# Approximate values from a learned model for real and hypothetical materials (not first-principles results)

| compound | theory | remark | effective work function [eV] |
|---|---|---|---|
| largely disordered Tl gate electrode on a-HfO₂ | ML-r2SCAN | a learned potential made the glass; this method failed a lab check | 3.89 |
| Sr₃Au gate electrode on a-Al₂O₃, interfacial oxygen 7 nm⁻² | ML-r2SCAN | a learned potential made the glass; this method failed a lab check | 3.42 |
| crystalline Cr₃Ir gate electrode on a-ZrO₂ | ML-r2SCAN | a learned potential made the glass; this method failed a lab check | 4.22 |
| NiFe gate electrode on a-HfO₂ | ML-r2SCAN | a learned potential made the glass; this method failed a lab check | 4.24 |